glassy Ga30.8La9.2O60
functional: ML-r2SCAN+rVV10
remark: a learned potential made the glass
density: 5.47 g/cm³

amorphous La61W39 oxynitride with 60% N
functional: ML-r2SCAN+rVV10
remark: a learned potential made the glass
density: 7.13 g/cm³